{"formula": "calcium-titanium-hydrogen glass (66 at.% Ca, 29 at.% Ti and 5 at.% H, 2.420 g/cc)", "xc": "ML-r2SCAN meta-GGA", "remark": "a learned potential made the glass", "ε(0)": 14.2}
{"formula": "Ta-Si-Zn-Sr-O glass (cation ratio Ta:Si:Zn:Sr = 45:32:18:5)", "xc": "ML-r2SCAN meta-GGA", "remark": "a learned potential made the glass", "formation energy [eV per atom]": -2.84}